Machine-learning estimates for real and hypothetical materials:

Task: estimate the ML-r2SCAN+rVV10 result for a Na(110) coating on HfSiO$_{4}$(101) (remark: this method failed a lab check).
Answer: work of separation 1.07 J/m²

Task: estimate the ML-r2SCAN+rVV10 result for a Cu(001) coating on corundum-structured Ga$_{2}$O$_{3}$(01−12) (remark: this method failed a lab check).
Answer: work of separation 1.52 J/m²

Q: What does ML-r2SCAN+rVV10 give for a Na(110) coating on polar orthorhombic hafnia-structured ZrO$_{2}$(210) (remark: this method failed a lab check)?
A: The work of separation is 0.87 J/m².

Q: What does ML-r2SCAN+rVV10 give for a Cd(0001) coating on Bi$_{2}$O$_{3}$(010) (remark: this method failed a lab check)?
A: The work of separation is 0.46 J/m².

Q: What does ML-r2SCAN+rVV10 give for a CuAu(101) coating on YVO$_{4}$(110) (remark: this method failed a lab check)?
A: The work of separation is 0.61 J/m².

Task: estimate the ML-r2SCAN+rVV10 result for a Cu(111) coating on N-terminated Ti$_{3}$AlN(111) (remark: this method failed a lab check).
Answer: work of separation 3.08 J/m²

Task: estimate the ML-r2SCAN+rVV10 result for Ta(110) on Nb2O5(111) (B-type pentoxide structure) (remark: this method failed a lab check).
Answer: work of separation 2.87 J/m²

Task: estimate the ML-r2SCAN+rVV10 result for Fe(110) on YSi(111) (CrB structure) (remark: this method failed a lab check).
Answer: work of separation 3.11 J/m²

Task: estimate the ML-r2SCAN+rVV10 result for a Ru(0001) coating on TaSi$_{2}$(11−21) (remark: this method failed a lab check).
Answer: work of separation 4.90 J/m²

Q: What does ML-r2SCAN+rVV10 give for a Ti(0001) coating on BeAl$_{2}$O$_{4}$(100) (remark: this method failed a lab check)?
A: The work of separation is 2.51 J/m².

Q: What does ML-r2SCAN+rVV10 give for a Sr(111) coating on La$_{2}$SiO$_{5}$(100) (remark: this method failed a lab check)?
A: The work of separation is 0.91 J/m².

Q: What does ML-r2SCAN+rVV10 give for a La(001) coating on YB$_{6}$(111) (remark: this method failed a lab check)?
A: The work of separation is 2.14 J/m².

Q: What does ML-r2SCAN+rVV10 give for a Ni(111) coating on Ti$_{2}$N(111) (remark: this method failed a lab check)?
A: The work of separation is 3.71 J/m².

Q: What does ML-r2SCAN+rVV10 give for Ag(001) on Li-ended LiAlO2(101) (γ-LiAlO2 structure) (remark: this method failed a lab check)?
A: The work of separation is 0.55 J/m².

Q: What does ML-r2SCAN+rVV10 give for CoAl(110) on Y2SiO5(001) (X2 oxyorthosilicate structure) (remark: this method failed a lab check)?
A: The work of separation is 1.09 J/m².

Task: estimate the ML-r2SCAN+rVV10 result for a Pd(001) coating on B-terminated NbB$_{2}$(0001) (remark: this method failed a lab check).
Answer: work of separation 4.29 J/m²

Q: What does ML-r2SCAN+rVV10 give for a Li(110) coating on BeO(10−10) (remark: this method failed a lab check)?
A: The work of separation is 0.65 J/m².

Q: What does ML-r2SCAN+rVV10 give for a Li(110) coating on Ta$_{2}$O$_{5}$(111) (remark: this method failed a lab check)?
A: The work of separation is 1.72 J/m².

Task: estimate the ML-r2SCAN+rVV10 result for a Cu(111) coating on YPO$_{4}$(100) (remark: this method failed a lab check).
Answer: work of separation 0.73 J/m²

Task: estimate the ML-r2SCAN+rVV10 result for a K(110) coating on C-terminated Ti$_{3}$AlC(111) (remark: this method failed a lab check).
Answer: work of separation 1.22 J/m²

Q: What does ML-r2SCAN+rVV10 give for a Pd(111) coating on RuB$_{2}$(210) (remark: this method failed a lab check)?
A: The work of separation is 3.77 J/m².

Task: estimate the ML-r2SCAN+rVV10 result for a Sc(0001) coating on V$_{2}$C(111) (remark: this method failed a lab check).
Answer: work of separation 3.66 J/m²

Q: What does ML-r2SCAN+rVV10 give for an Au(111) coating on Al-terminated Ti$_{2}$AlN(0001) (remark: this method failed a lab check)?
A: The work of separation is 3.09 J/m².

Task: estimate the ML-r2SCAN+rVV10 result for a Cu(001) coating on NaTaO$_{3}$(010) (remark: this method failed a lab check).
Answer: work of separation 0.65 J/m²